formula, space group, theory, remark, result
CrO8Zr3, C2/m, ML-r²SCAN+U+rVV10, -, mean electron effective mass 3.7 m_e
B5ClMg2O9, Pnn2, ML-r2SCAN, -, shear modulus 69 GPa
Ba5MgV2Sn3Ru6, P1, ML-r2SCAN, -, plasma frequency 1.45 eV
a-AlTaO4/GaAs interface, -, ML-r²SCAN with hybrid band edges, a learned potential made the glass; this method failed a lab check, electron barrier 1.65 eV